Surrogate-model predictions

{"formula": "wurtz-stannite Cu2CdSiS4(110)/orthorhombic Mg2SiO4(100) interface", "xc": "ML-predicted r2SCAN+rVV10", "work of separation [J/m²]": 0.8}
{"formula": "L12 CuAu3(110)/orthorhombic SiSe2(010) interface", "xc": "ML-predicted r2SCAN+rVV10", "remark": "this method failed a lab check: work of separation", "work of separation [J/m²]": 0.6}
{"formula": "fcc Pb(111)/L12 ThRh3(100) interface", "xc": "ML-predicted r2SCAN+rVV10", "work of separation [J/m²]": 3.3}
{"formula": "fcc Au(110)/orthorhombic PtGe(001) interface", "xc": "ML-predicted r2SCAN+rVV10", "work of separation [J/m²]": 2.2}
{"formula": "Fm-3m GdSb(100) on Pm-3m LaPb3(100)", "xc": "ML-predicted r2SCAN+rVV10", "work of separation [J/m²]": 1.2}
{"formula": "trigonal BaMg2Bi2(0001)/rhombohedral B(10-11) interface", "xc": "ML-predicted r2SCAN+rVV10", "work of separation [J/m²]": 2}
{"formula": "orthorhombic Pt2Ge3(100)/hexagonal YB2(10-10) interface", "xc": "ML-predicted r2SCAN+rVV10", "work of separation [J/m²]": 3.5}
{"formula": "cubic ScPtSb(110)/cubic BN(110) interface", "xc": "ML-predicted r2SCAN+rVV10", "work of separation [J/m²]": 1.2}
{"formula": "orthorhombic OsP2(010)/orthorhombic Sr3P4(110) interface", "xc": "ML-predicted r2SCAN+rVV10", "work of separation [J/m²]": 1.2}
{"formula": "cubic YIr2(110)/hexagonal Ti(0001) interface", "xc": "ML-predicted r2SCAN+rVV10", "work of separation [J/m²]": 5.5}
{"formula": "hexagonal MnAs(10-10)/cubic CdS(100) interface", "xc": "ML-predicted r2SCAN+rVV10", "remark": "this method failed a lab check: work of separation", "work of separation [J/m²]": 1.3}
{"formula": "monoclinic Lu2WO6(101)/cubic LiBr(110) interface", "xc": "ML-predicted r2SCAN+rVV10", "work of separation [J/m²]": 1.1}
{"formula": "tetragonal CoSn2(101)/cubic BaSnO3(100) interface", "xc": "ML-predicted r2SCAN+rVV10", "remark": "this method failed a lab check: work of separation", "work of separation [J/m²]": 1.2}
{"formula": "tetragonal BaSrTi2O6(110) [perovskite (100)]/tetragonal LaCuOS(001) interface", "xc": "ML-predicted r2SCAN+rVV10", "work of separation [J/m²]": 1.6}
{"formula": "Cmcm Pd3Te2(010) on Pnma ZrGe(110)", "xc": "ML-predicted r2SCAN+rVV10", "work of separation [J/m²]": 2.2}
{"formula": "Pm-3m TbMg(110) on Fm-3m Ir(110)", "xc": "ML-predicted r2SCAN+rVV10", "work of separation [J/m²]": 4.7}
{"formula": "cubic Mo3Si(100)/TiSi2(010) [Cmcm] interface", "xc": "ML-predicted r2SCAN+rVV10", "work of separation [J/m²]": 4.7}
{"formula": "interface between Bi(0001) and Ni2B(101)", "xc": "ML-predicted r2SCAN+rVV10", "remark": "this method has passed no lab check, and failed one on pairs that react", "work of separation [J/m²]": 1.9}
{"formula": "I4/mmm Pt2Si(101) on Pmmn RuB2(100)", "xc": "ML-predicted r2SCAN+rVV10", "work of separation [J/m²]": 3.1}
{"formula": "I-42m V3S(110) on Cmcm Ca3VN3(001)", "xc": "ML-predicted r2SCAN+rVV10", "remark": "this method failed a lab check: work of separation", "work of separation [J/m²]": 2.1}
{"formula": "B2 TiRe(100)/tetragonal Si3Ge(112) [diamond structure (110)] interface", "xc": "ML-predicted r2SCAN+rVV10", "remark": "this method failed a lab check: work of separation", "work of separation [J/m²]": 5.5}
{"formula": "Os(0001) on YAlO3(100) (orthorhombic perovskite structure)", "xc": "ML-predicted r2SCAN+rVV10", "remark": "this method failed a lab check: a work of adhesion's change between two substrates", "work of separation [J/m²]": 1.4}
{"formula": "cubic TiN(100)/tetragonal MnF2(110) interface", "xc": "ML-predicted r2SCAN+rVV10", "remark": "this method failed a lab check: work of separation", "work of separation [J/m²]": 1.1}
{"formula": "α-Ti3AlC2(0001)/hexagonal Tb(10-10) interface", "xc": "ML-predicted r2SCAN+rVV10", "work of separation [J/m²]": 2.9}
{"formula": "C40 TaGe2(0001)/antiperovskite Ti3InN(110) interface", "xc": "ML-predicted r2SCAN+rVV10", "work of separation [J/m²]": 3.9}
{"formula": "orthorhombic Sr2PdO3(001)/cubic RuGe(100) interface", "xc": "ML-predicted r2SCAN+rVV10", "work of separation [J/m²]": 0.9}
{"formula": "Pm-3m TbHg(110) on Pnma ZrGe(010)", "xc": "ML-predicted r2SCAN+rVV10", "work of separation [J/m²]": 2.4}
{"formula": "bcc V(100)/orthorhombic BiTi8O7(010) interface", "xc": "ML-predicted r2SCAN+rVV10", "work of separation [J/m²]": 3.1}
{"formula": "β′-NbRu(101)/orthorhombic TaNi3(001) interface", "xc": "ML-predicted r2SCAN+rVV10", "work of separation [J/m²]": 4.7}
{"formula": "bcc Nb(110)/orthorhombic FeP2(001) interface", "xc": "ML-predicted r2SCAN+rVV10", "remark": "this method failed a lab check: work of separation", "work of separation [J/m²]": 4.2}
{"formula": "trigonal HfTe2(0001)/rhombohedral MoB2(10-14) interface", "xc": "ML-predicted r2SCAN+rVV10", "work of separation [J/m²]": 0.7}
{"formula": "anti-ThCr2Si2-type Gd2BiO2(001)/cubic Fe4N(100) interface", "xc": "ML-predicted r2SCAN+rVV10", "work of separation [J/m²]": 3.2}